Compound, Symmetry, Case, Functional, Remark, Result
1L-MoSSe (S side down)/Tl(0001), -, -, ML-r²SCAN+rVV10 with HSE06 band edges, this method failed a lab check, electron barrier 0.17 eV
NaLiAl3SbTe4, "Imm2, orthorhombic", "antimony–sodium anti-site defect pair, charge: 0", ML-r²SCAN+rVV10, -, energy to exchange two nearby atoms 2.20 eV
LiV3O6(SeO3)2, P-1, -, ML-r²SCAN, -, formation energy -1.91 eV per atom
Cu2Sb on AlN(0001), -, -, ML-r²SCAN with HSE06 band edges, this method failed a lab check, electron barrier 2.13 eV
Sr3LaMn2O8, "Amm2, orthorhombic", -, ML-r²SCAN+U, -, shear modulus 78 GPa
R-3m Bi2Te2Se(0001) on Pmc21 AlInN2(010) [wurtzite (10-10)], -, -, ML-r²SCAN+rVV10, this method failed a lab check, work of separation 0.53 J/m²
BaRuSnP, "P4/nmm, tetragonal", -, ML-r²SCAN, -, bulk modulus 62 GPa
CuInGeS4, I-4, -, ML-r²SCAN+rVV10, -, hole mass 1.53 m_e